Estimates, from a fitted model

In what follows, the ML-estimated atomic volume of LaMo6Se8 is taken as 20.1 Å³.

FeP2H6NO8, ML-estimated volume per atom: 9.69 Å³ (RT)

Input parameters for KAlV2O7: ML-estimated average volume per atom = 14.51 Å³ per atom

Note that the room-temperature ML-estimated atomic volume Ω of CeP2C2O8 is 15.1 Å³ per atom.

What's the ML-estimated atomic volume Ω of Co1.8PRh0.2? It's 11.01 Å³.

Regarding Br11Ni6Si6, its ML-estimated atomic volume is 23.1 Å³ per atom.